Estimates for ideal, clean interfaces

* Er(0001) [P63/mmc] deposited on La2O3(0001) [P-3m1]: estimated r²SCAN+rVV10 (remark: this method failed a lab check: work of separation) work of separation 1.65 J m⁻²
* TiAl(110) [P4/mmm] deposited on MnAl(001) [P4/mmm]: estimated r²SCAN+rVV10 work of separation 4.26 J m⁻²
* Ni2B(110) [I4/mcm] deposited on Ti3Se4(10-10) [P63/m]: estimated r²SCAN+rVV10 work of separation 2.24 J m⁻²
* Sr2B2O5(001) [P21/c] deposited on GdAlO3(100) [Pnma]: estimated r²SCAN+rVV10 work of separation 1.73 J m⁻²
* ZrB2(10-11) [P6/mmm] deposited on Ir(110) [Fm-3m]: estimated r²SCAN+rVV10 work of separation 5 J m⁻²
* Pb(111) [Fm-3m] deposited on Pd7Se4(110) [P21212]: estimated r²SCAN+rVV10 work of separation 1.86 J m⁻²
* Co2FeGa(100) [Fm-3m] deposited on SrZrO3(101) [Pnma]: estimated r²SCAN+rVV10 (remark: this method failed a lab check: work of separation) work of separation 2.23 J m⁻²
* Cmce LaOS(201) on P21212 As2SO6(001): estimated r²SCAN+rVV10 work of separation 0.49 J m⁻²